Surrogate-model predictions

P63/mmc Re(10-10) on I4/mmm TiGa3(112) was studied in ML-estimated r²SCAN+rVV10, where its work of interfacial separation equals 3.9 J/m2.